ML-r2SCAN+rVV10 predicts that I-42d CuBSe2(101) on F-43m CdSe(111)A, fit 2 (remark: this method failed a lab check) has a work of separation of 0.78 J/m².